According to ML-r²SCAN+rVV10 with HSE06 band edges, the RbBr (100)/PtS (101) interface has a valence-band edge of the film above that of the substrate of -2.34 eV.
According to ML-r²SCAN+rVV10 with HSE06 band edges, the CoCr$_{2}$O$_{4}$ (100)/MgB$_{4}$ (101) interface has a valence-band edge of the film above that of the substrate of -2.33 eV.
According to ML-r²SCAN+rVV10 with HSE06 band edges, the TiS$_{3}$ (001)/Ca$_{3}$WO$_{6}$ (010) interface, coincidence cell 2 has a valence-band edge of the film above that of the substrate of 1.64 eV.
At the ML-r²SCAN+rVV10 with HSE06 band edges level, the trigonal SiO$_{2}$ (01$\bar{1}$1)/RbDyO$_{2}$ (10$\bar{1}$4) interface (remark: 4f levels left out) shows a valence-band edge of the film above that of the substrate of -2.78 eV.
According to ML-r²SCAN+rVV10 with HSE06 band edges, Fm-3m KF(100) on F-43m AlP(111)A, fit 3 has a valence-band edge of the film above that of the substrate of -5.55 eV.
At the ML-r²SCAN+rVV10 with HSE06 band edges level, the Sb$_{2}$Te$_{2}$Se (0001)/SrMnO$_{3}$ (100) interface shows a valence-band edge of the film above that of the substrate of 1.41 eV.
According to ML-r²SCAN+rVV10 with HSE06 band edges, the Ca$_{3}$AsN (110)/InP (110) interface has a valence-band edge of the film above that of the substrate of 0.80 eV.
According to ML-r²SCAN+rVV10 with HSE06 band edges, the Xe (111)/InP (100) interface has a valence-band edge of the film above that of the substrate of -3.23 eV.
At the ML-r²SCAN+rVV10 with HSE06 band edges level, Pnma SrH2(011) on I-43d Bi4Si3O12(110) shows a valence-band edge of the film above that of the substrate of 1.16 eV.
According to ML-r²SCAN+rVV10 with HSE06 band edges, the MgGeAs$_{2}$ (100)/trigonal SiO$_{2}$ (10$\bar{1}$0) interface, coincidence cell 2 has a valence-band edge of the film above that of the substrate of 4.12 eV.
At the ML-r²SCAN+rVV10 with HSE06 band edges level, the trigonal La$_{2}$O$_{3}$ (0001)/CdO (100) interface, coincidence cell 2 shows a valence-band edge of the film above that of the substrate of -0.26 eV.
At the ML-r²SCAN+rVV10 with HSE06 band edges level, the Ca$_{5}$P$_{3}$O$_{12}$F (0001)/TlSbTe$_{2}$ (0001) interface shows a valence-band edge of the film above that of the substrate of -3.68 eV.
At the ML-r²SCAN+rVV10 with HSE06 band edges level, the CaF$_{2}$ (111)/CsF (110) interface, coincidence cell 3 shows a valence-band edge of the film above that of the substrate of -1.50 eV.
At the ML-r²SCAN+rVV10 with HSE06 band edges level, the SrHCl (001)/PbClF (001) interface shows a valence-band edge of the film above that of the substrate of 1.18 eV.
At the ML-r²SCAN+rVV10 with HSE06 band edges level, the LiBr (100)/c-BN (110) interface shows a valence-band edge of the film above that of the substrate of 0.88 eV.
According to ML-r²SCAN+rVV10 with HSE06 band edges, P212121 Ag2SiO3(001) on P3221 SiO2(01-11), fit 2 has a valence-band edge of the film above that of the substrate of 2.60 eV.